Properties predicted by machine learning for real and hypothetical materials.

* graphite–single-layer ZrNCl interface: ML-r²SCAN+rVV10 Wad (unrelaxed) 0.29 J m-2
* monolayer MoS2 on Pd(100): ML-r²SCAN+rVV10 Wad (unrelaxed) 1.66 J m-2
* monolayer BiOI on Pd(100): ML-r²SCAN+rVV10 Wad (unrelaxed) 1.08 J m-2
* In(001)–single-layer Bi₂Te₃ interface: ML-r²SCAN+rVV10 Wad (unrelaxed) 0.42 J m-2
* RuAl(110)–single-layer MoTe₂ interface: ML-r²SCAN+rVV10 Wad (unrelaxed) 1.53 J m-2
* Fe(110)–single-layer MoSSe (Se side down) interface: ML-r²SCAN+rVV10 Wad (unrelaxed) 1.38 J m-2
* MoSi₂(110)–single-layer SnO interface: ML-r²SCAN+rVV10 Wad (unrelaxed) 1.30 J m-2
* Cd(101̄0)–single-layer BiOCl interface: ML-r²SCAN+rVV10 Wad (unrelaxed) 0.27 J m-2
* Rh(110)–single-layer SnS₂ interface: ML-r²SCAN+rVV10 Wad (unrelaxed) 5.01 J m-2
* monolayer ZrS2 on As(0001): ML-r²SCAN+rVV10 Wad (unrelaxed) 0.31 J m-2
* Ir(111)–single-layer MoSe₂ interface: ML-r²SCAN+rVV10 Wad (unrelaxed) 1.24 J m-2
* Ni(111)–single-layer h-BN interface: ML-r²SCAN+rVV10 Wad (unrelaxed) 0.79 J m-2
* V(110)–single-layer MoSi₂N₄ interface: ML-r²SCAN+rVV10 Wad (unrelaxed) 1.10 J m-2
* monolayer α-In2Se3 (octahedral In down) on Re(0001): ML-r²SCAN+rVV10 Wad (unrelaxed) 2.92 J m-2
* HfSiS–single-layer PtSe₂ interface: ML-r²SCAN+rVV10 Wad (unrelaxed) 0.30 J m-2
* Sb(0001)–single-layer Bi₂Se₃ interface: ML-r²SCAN+rVV10 Wad (unrelaxed) 0.29 J m-2
* monolayer MoTe2 on NiSi2(110): ML-r²SCAN+rVV10 Wad (unrelaxed) 0.40 J m-2
* Rh(111)–single-layer ZrSe₂ interface: ML-r²SCAN+rVV10 Wad (unrelaxed) 1.57 J m-2
* monolayer WSi2N4 on Zr(0001): ML-r²SCAN+rVV10 Wad (unrelaxed) 0.79 J m-2
* Pt₃Sn(111)–single-layer HfSe₂ interface: ML-r²SCAN+rVV10 Wad (unrelaxed) 0.82 J m-2
* NbN(100)–single-layer GaTe interface: ML-r²SCAN+rVV10 Wad (unrelaxed) 0.86 J m-2
* Ga(010)–single-layer GeS interface: ML-r²SCAN+rVV10 Wad (unrelaxed) 1.12 J m-2
* Ni(111)–single-layer HfSe₂ interface: ML-r²SCAN+rVV10 Wad (unrelaxed) 1.13 J m-2
* Td-WTe₂–single-layer GaSe interface: ML-r²SCAN+rVV10 Wad (unrelaxed) 0.23 J m-2